Zr3H14C18O9 (F222)
functional: ML-r²SCAN
remark: without LO-TO splitting
top optical phonon: 3243 cm⁻¹

Ba7F8In2S6 (P-1)
functional: ML-r²SCAN
remark: without LO-TO splitting
top optical phonon: 362 cm⁻¹

ZrMn7O16 (zirconium manganese oxide) (Immm)
functional: ML-HSE06
remark: without LO-TO splitting
top optical phonon: 793 cm⁻¹

YAgBr4 (yttrium silver bromide) (C2/m)
functional: ML-r2SCAN+rVV10
remark: without LO-TO splitting
top optical phonon: 205 cm⁻¹